Estimates, from a fitted model

Columns: ML-estimated band gap [eV]; ML-estimated melting point T_m [kelvin]; ML-estimated volume per atom [Å³/atom]; ML-estimated static dielectric constant ε_s; ML-estimated bulk modulus [gigapascals]
NaBi4BCl2O7: 3.1, 1100, 16.38, 27.6, 51
triclinic Tl3As0.06Sb0.94S4 (No. 1): 1.8, 680, 28.0, 26.3, 19.5
CaI0.9Br0.1F: 6.0, 1100, 24.9, 8.4, 25.8
Sr10Fe0.66Ge16B5.34O51: 4.2, 1500, 12.87, 9.7, 103
YNi2O4: 1.0, 1800, 10.87, 12.2, 166
Li2CdSn3S8 (lithium cadmium tin sulfide): 2.0, 1100, 21.4, 13.5, 54
Dy3Al0.5Si0.97Sn0.03S7: 2.6, 1600, 20.9, 15.1, 73
Cs3HgP3S9: 2.8, 780, 29.3, 8.0, 13.4